Surrogate-model predictions

* diamond cubic elemental silicon (No. 227), complex formed by a substitutional Pt dopant and Co in an interstitial position (Pt_{Si}–Co_{i}): surrogate HSE06 binding energy of the complex ((Pt_{Si}–Co_{i})[-] from Pt_{Si}[-] + Co_{i}[0], positive means attraction) 1.22 eV
* monoclinic gallium sesquioxide, complex formed by Mg replacing Ga and W replacing Ga (Mg_{Ga}–W_{Ga}): ML-predicted HSE06 (remark: shallow levels aren't counted) (2+/+) CTL above the VBM 2.19 eV
* 4H-SiC (P63mc), Ga on Si's site next to In on Si's site: ML-predicted HSE06 (remark: shallow levels aren't counted) (0/-) CTL below the CBM 2.77 eV
* C (carbon) (No. 227), complex formed by a substitutional S dopant and Na in an interstitial position (S_{C}–Na_{i}): ML-estimated HSE06 (remark: shallow levels aren't counted) (2+/+) CTL below the CBM 3.18 eV
* hexagonal lanthanum sesquioxide, complex formed by Al replacing La and Na replacing La (Al_{La}–Na_{La}): ML-HSE06 binding energy of the complex (neutral pair from neutral constituents, positive means attraction) 0.58 eV
* baddeleyite-type hafnium(IV) oxide, complex formed by Ag replacing Hf and vanadium in an interstitial position: surrogate HSE06 binding energy of the complex ((Ag_{Hf}–vanadium_{i})[3-] from Ag_{Hf}[3-] + vanadium_{i}[0], positive means attraction) 0.77 eV
* h-boron nitride (No. 194), complex formed by Cd replacing B and Ge replacing B (Cd_{B}–Ge_{B}): estimated HSE06 binding energy of the complex ((Cd_{B}–Ge_{B})[0] from Cd_{B}[-] + Ge_{B}[+], positive means attraction) 1.07 eV
* wurtzite GaN (P63mc), Li on Ga's site next to a vacancy of Ga: ML-predicted HSE06 binding energy of the complex ((Li_{Ga}–v_{Ga})[3-] from Li_{Ga}[2-] + v_{Ga}[-], positive means attraction) -0.49 eV
* beta-trisilicon tetranitride (No. 176), complex formed by C replacing N and C replacing N (C_{N}–C_{N}): ML-predicted HSE06 (remark: shallow levels aren't counted) (+/0) CTL above the VBM 1 eV
* wurtzite zinc monoxide (No. 186), complex formed by Ni replacing Zn and interstitial Zn (Ni_{Zn}–Zn_{i}): ML-estimated HSE06 (remark: shallow levels aren't counted) (2+/+) CTL above the VBM 2.16 eV
* tungstenite (tungsten(IV) sulfide) (No. 194), complex formed by Be replacing W and Na replacing W (Be_{W}–Na_{W}): surrogate HSE06 (remark: shallow levels aren't counted) (2-/3-) CTL above the VBM 1.22 eV
* baddeleyite (zirconium(IV) oxide), complex formed by In replacing Zr and N replacing O (In_{Zr}–N_{O}): estimated HSE06 (remark: shallow levels aren't counted) (+/2-) CTL below the CBM 3.07 eV
* HfZrO4 (hafnium zirconate) (No. 7), complex formed by Be in an interstitial position and interstitial O (Be_{i}–O_{i}), an ordered alloy: ML-predicted HSE06 (remark: shallow levels aren't counted) (2+/0) CTL above the VBM 1.81 eV
* anatase TiO2 (I41/amd), F on O's site next to Mg on Ti's site: estimated HSE06 (remark: shallow levels aren't counted) (+/-) CTL below the CBM 2.55 eV
* alpha-aluminum(III) oxide, complex formed by Ge replacing Al and P replacing O (Ge_{Al}–P_{O}): estimated HSE06 binding energy of the complex ((Ge_{Al}–P_{O})[0] from Ge_{Al}[+] + P_{O}[-], positive means attraction) 1.82 eV
* wurtzite aluminium nitride, complex formed by O replacing N and Zr replacing Al (O_{N}–Zr_{Al}): ML-HSE06 (remark: shallow levels aren't counted) acceptor ionization energy (0/-) 4.83 eV
* rutile germanium(IV) oxide, complex formed by Be replacing Ge and Lu replacing Ge (Be_{Ge}–Lu_{Ge}): ML-HSE06 binding energy of the complex (neutral pair from neutral constituents, positive means attraction) 1.68 eV
* cuprite red copper oxide, complex formed by C replacing O and H in an interstitial position (C_{O}–H_{i}): estimated HSE06 binding energy of the complex (neutral pair from neutral constituents, positive means attraction) 1.14 eV
* CaF2 (calcium difluoride) (No. 225), vacancy-assisted diffusion of substitutional Se on F sites, fluorite-type, neutral: ML-HSE06 migration barrier 1.89 eV
* Ge (germanium) (No. 227), vacancy-assisted diffusion of substitutional Sb on Ge sites, diamond-cubic, +2 charge state: estimated HSE06 migration barrier 1.17 eV
* InGaZnO4 (P2/m), Sn on In's site next to Zn on In's site, an ordered alloy: surrogate HSE06 binding energy of the complex (neutral pair from neutral constituents, positive means attraction) 2.75 eV
* zinc-blende gallium monoarsenide, complex formed by P replacing As and W replacing Ga (P_{As}–W_{Ga}): surrogate HSE06 binding energy of the complex (n-type limit, EF = Ec, positive means attraction) 0.28 eV
* CuAu-I ordered GaInAs2, complex formed by Li replacing In and Zn replacing Ga (Li_{In}–Zn_{Ga}), an ordered alloy: ML-HSE06 (remark: shallow levels aren't counted) (2-/3-) CTL above the VBM 0.62 eV
* cubic diindium trioxide, complex formed by C replacing In and an O vacancy defect (C_{In}–v_{O}): surrogate HSE06 binding energy of the complex (n-type limit, EF = Ec, positive means attraction) 1.24 eV